ML estimates for possibly hypothetical materials

Calculations on Tl3ScAs2O8 (P-3m1, no. 164) with ML-DFT (r2SCAN) yield a valence-band density-of-states effective mass of 6 m_0. Calculations on C13H10Cl2O8 (P-1) with ML-r2SCAN+rVV10 yield a valence-band density-of-states effective mass of 9 m_0.